Rough figures, taken from calculations and perturbed at random

* β-silicon nitride in P6₃/m, carbon-oxygen pair (C_{Si}–Oᵢ): approximate HSE06 hybrid DFT (remark: C_Si–O_i(0) can rearrange into a lower defect; C_Si–O_i can rearrange into a lower defect) binding energy (positive if they attract) (C_Si(0) + O_i(0) → C_Si–O_i(0)) 1.6 eV
* 4H-silicon carbide in P6₃mc, nitrogen-nitrogen pair (N_{C}–Nᵢ): approximate HSE06 hybrid DFT (remark: N_i can rearrange into a lower defect) binding energy (positive if they attract) (between neutral defects) 2.54 eV
* rock-salt magnesium oxide, scandium-hydrogen pair (Sc_{Mg}–Hᵢ): approximate HSE06 hybrid DFT transition level below conduction band (+2/0) 2.48 eV
* monoclinic HfO2 in P21/c, F on O's site next to Sc on Hf's site: approximate HSE06 hybrid DFT binding energy (positive if they attract) (F_O(0) + Sc_Hf(-1) → F_O–Sc_Hf(-1)) 0.32 eV
* wurtzite AlN in P63mc, C on N's site next to Zn on Al's site: approximate HSE06 hybrid DFT binding energy (positive if they attract) (C_N(0) + Zn_Al(0) → C_N–Zn_Al(0)) 1.47 eV
* monoclinic ZrO2 in P21/c, Ge on Zr's site next to Mg on Zr's site: approximate HSE06 hybrid DFT transition level above valence band (-2/-4) 4.49 eV
* C in Fd-3m, B on C's site next to interstitial H: approximate HSE06 hybrid DFT binding energy (positive if they attract) (Fermi level at the valence band's top) 2.99 eV
* zinc-blende GaAs in F-43m, Mg on Ga's site next to a vacancy of As: approximate HSE06 hybrid DFT (remark: v_As can rearrange into a lower defect) binding energy (positive if they attract) (Fermi level at the valence band's top) 1.43 eV